Surrogate-model predictions

Task: estimate the estimated HSE06 result for interstitial Fe diffusion in SiC [F-43m] (3C, charge +3).
Answer: diffusion barrier 3.07 eV

Q: What does surrogate HSE06 give for the 1NN complex of an interstitial O atom with the Mn interstitial in o-HfO2 [Pca21] (remark: shallow levels aren't counted)?
A: The -2/-3 ionization level above the VBM is 4.77 eV.

Task: estimate the estimated HSE06 result for As substituting for N beside Al at a N site in wurtzite AlN.
Answer: pair binding energy for a Fermi level at the valence band's top -1.27 eV

Task: estimate the ML-predicted HSE06 result for a complex of Fe substituting for Ge and a single Li interstitial at nearest-neighbour separation in rutile GeO2.
Answer: neutral complex dissociation energy 2.99 eV

Q: What does ML-HSE06 give for the C_N-Ca_Ga complex in wurtzite GaN (remark: shallow levels aren't counted)?
A: The transition level for 0/-1 relative to the VBM is 0.84 eV.

Task: estimate the ML-estimated HSE06 result for the Mn-on-In substitution as a nearest neighbour of Sn at a site normally held by In in bixbyite In2O3 (remark: shallow levels aren't counted).
Answer: position of the +2/+1 level above the VBM 1.13 eV

Q: What does ML-predicted r2SCAN give for Mn_C with a neighbouring V_C in TaC [Fm-3m] (rock-salt)?
A: The long-range migration barrier is 4.13 eV.

Q: What does estimated HSE06 give for Cu on Si's site next to interstitial Na in diamond cubic Si [Fd-3m]?
A: The binding energy (Fermi level at the valence band's top) is 0.3 eV.

Task: estimate the ML-estimated HSE06 result for the O monovacancy adjacent to interstitial Mn in wurtzite ZnO (remark: shallow levels aren't counted).
Answer: transition level above valence band (+2/+1) 1.66 eV

Task: estimate the ML-predicted HSE06 result for a Ti atom occupying an Al site beside Si replacing an O atom in corundum (Al2O3) (remark: shallow levels aren't counted).
Answer: CBM-referenced depth of ε(-1/-2) 2.02 eV

Task: estimate the surrogate HSE06 result for the Ca_Zr-W_Zr pair in monoclinic ZrO2.
Answer: binding energy (positive if they attract) (Ca_Zr(-2) + W_Zr(0) → Ca_Zr–W_Zr(-2)) 0.15 eV

Q: What does estimated HSE06 give for a nearest-neighbor pair of Si on the Zr site and Lu substituting for Hf in HfZrO4 [Pc] (an ordered alloy)?
A: The neutral complex dissociation energy is 0.8 eV.

Q: What does ML-estimated DFT-HSE06 give for a defect pair of a vacancy on the oxygen sublattice and interstitial vanadium in cassiterite (SnO<sub>2</sub>)?
A: The binding energy (positive if they attract) (v_O(+1) + vanadium_i(+1) → v_O–vanadium_i(+2)) is 0.91 eV.

Q: What does ML-predicted r2SCAN give for interstitial Pd in the +2 charge state in rhombohedral LiTaO3?
A: The migration energy is 1.68 eV.

Task: estimate the surrogate HSE06 result for one C atom in an interstitial position adjacent to an interstitial H atom in bromellite (BeO).
Answer: binding energy of the +4 complex -1.71 eV

Q: What does surrogate HSE06 give for the first-neighbour pair formed by Si at a site normally held by Ca and a single N atom replacing F in cubic CaF2 (remark: shallow levels aren't counted)?
A: The transition level above valence band (-2/-4) is 9.42 eV.

Task: estimate the ML-estimated HSE06 result for a complex of carbon on the molybdenum site and a rhenium atom occupying a molybdenum site in 2H-MoS2 [P63/mmc] (remark: shallow levels aren't counted).
Answer: 0/-1 level, VBM-referenced 0.7 eV

Q: What does estimated HSE06 give for the first-neighbour pair formed by Al at a site normally held by Cd and Al on the Cd sublattice in sphalerite-type CdTe?
A: The stabilization energy of the pair in Al_Cd(+1) + Al_Cd(+1) → Al_Cd–Al_Cd(+2) is -0.26 eV.

Task: estimate the ML-predicted HSE06 result for C substituting for In and S on the P sublattice side by side in zinc-blende InP [F-43m].
Answer: binding energy (positive if they attract) (Fermi level at the valence band's top) -0.12 eV

Task: estimate the surrogate HSE06 result for Li on Si's site next to Si on N's site in β-Si3N4 [P63/m].
Answer: charge-neutral pair binding energy 8.26 eV

Task: estimate the estimated r2SCAN result for Pd_i carrying total charge +1 in bulk 2H-WS2.
Answer: rate-limiting migration barrier 0.71 eV

Q: What does ML-estimated HSE06 give for a nearest-neighbor pair of indium on the gallium site and copper on the gallium site in β-Ga2O3?
A: The energy released by the reaction Cu_Ga(-1) + In_Ga(0) → Cu_Ga–In_Ga(-1) is 0.04 eV.

Q: What does surrogate HSE06 give for the Hf_Al-Zr_La complex in rhombohedral LaAlO3?
A: The energy released by the reaction Hf_Al(+1) + Zr_La(0) + e⁻ → Hf_Al–Zr_La(0) is 0.4 eV.

Q: What does ML-HSE06 give for a single H interstitial in the first coordination shell of the Ta-on-Ga substitution in zinc-blende GaP?
A: The binding energy (positive if they attract) (Ta_Ga(+2) + H_i(+1) → Ta_Ga–H_i(+3)) is -0.64 eV.